Machine-learning estimates (not simulated directly)

Calculations on MgIn2Se2Te2 (space group R-3m, rhombohedral) with ML-r2SCAN+rVV10 yield a hole effective mass along [001] of 7 mₑ. Calculations on FrYb2F7 (space group Cmm2) with ML-r2SCAN meta-GGA yield a hole effective mass along [001] of 18 mₑ. Calculations on La(OH)2I (space group P21/m, monoclinic) with ML-r2SCAN meta-GGA yield a hole effective mass along [001] of 1.5 mₑ. With ML-r2SCAN+U, we obtain for K3Sc3Tl3Fe2Cl22 (space group P-31c, trigonal) a hole effective mass along [001] of 7 mₑ. With ML-r2SCAN meta-GGA, we obtain for Na2PdCl4 (space group P4/ncc, tetragonal) a hole effective mass along [001] of 5 mₑ. Calculations on Mg2V3Mo9O22 (space group Cmcm, orthorhombic) with ML-r2SCAN+U yield a hole effective mass along [001] of 9 mₑ. With ML-r2SCAN meta-GGA, we obtain for Na2MgP4O12 (space group P4/nbm, tetragonal) a hole effective mass along [001] of 2.9 mₑ. With ML-r2SCAN+rVV10, we obtain for RbLiNpAl4S9 (space group Cmcm, orthorhombic) a hole effective mass along [001] of 10 mₑ. Calculations on Li2MgTa2O7 (space group Cmcm, orthorhombic) with ML-r2SCAN meta-GGA yield a hole effective mass along [001] of 2.5 mₑ. Calculations on SrCu2PdO4 (space group Ama2, orthorhombic) with ML-r2SCAN+U yield a hole effective mass along [001] of 4 mₑ. With ML-r2SCAN meta-GGA, we obtain for Nb2OsZnSn2 (space group I-42d, tetragonal) a hole effective mass along [001] of 1.2 mₑ. With ML-r2SCAN meta-GGA, we obtain for Lu2TeSe2SO8 (space group P-1) a hole effective mass along [001] of 4 mₑ. With ML-r2SCAN+rVV10, we obtain for Mg2BeTe3 (space group Cmc21, orthorhombic) a hole effective mass along [001] of 0.9 mₑ. With ML-r2SCAN+rVV10, we obtain for Cs2ZnSiTe4 (space group I-42m, tetragonal) a hole effective mass along [001] of 1.3 mₑ. Calculations on Ge2Si2OS7 (space group I41/a, tetragonal) with ML-r2SCAN meta-GGA yield a hole effective mass along [001] of 5 mₑ. With ML-r2SCAN meta-GGA, we obtain for YZnFe2SnO7 (space group Pnma, orthorhombic) a hole effective mass along [001] of 17 mₑ. With ML-r2SCAN+rVV10, we obtain for Rb4Li2MgCdBr10 (space group Cmc21, orthorhombic) a hole effective mass along [001] of 7 mₑ. With ML-r2SCAN+rVV10, we obtain for ordered Li1.5K1.5Te (space group P3m1, trigonal) a hole effective mass along [001] of 12 mₑ. With ML-r2SCAN+rVV10, we obtain for NaSnCsF6 (space group P-31c, trigonal) a hole effective mass along [001] of 24 mₑ. Calculations on NaH4Cl5 (space group I41/a, tetragonal) with ML-r2SCAN meta-GGA yield a hole effective mass along [001] of 9 mₑ. Calculations on Ba2SrZnSb2O (space group Immm) with ML-r2SCAN+rVV10 yield a hole effective mass along [001] of 2.6 mₑ. With ML-r2SCAN+rVV10, we obtain for AsF5 (space group I4/m, tetragonal) a hole effective mass along [001] of 14 mₑ. With ML-r2SCAN meta-GGA, we obtain for Ba3AlO4F (space group I4/mcm, tetragonal) a hole effective mass along [001] of 1.8 mₑ. With ML-r2SCAN meta-GGA, we obtain for BaSnAsPO8 (space group Pm) a hole effective mass along [001] of 5 mₑ.